The (11-23) surface of Ti-W-Al compound Ti2W3Al [P63/mmc] was studied in ML-r2SCAN, where its γ_surf equals 2.74 J/m^2. Within ML-r2SCAN+rVV10 with HSE06 band edges, monolayer PtTe2 on VSe2 (remark: this method failed a lab check) is found to have an n-type Schottky barrier of 0.83 eV. Within ML-r2SCAN, the (1 1 4) surface of Ti-Fe-Ga compound Ti8FeGa2 [Immm] is found to have an energy of carbon adsorption with the regularized-restored SCAN (r²SCAN) functional of 0.06 eV. Within ML-r2SCAN+rVV10 with HSE06 band edges, P4/mmm BaNb7O9(001) on I4/mmm XeF2(101), fit 2 (remark: this method failed a lab check) is found to have an n-type Schottky barrier of 0.92 eV.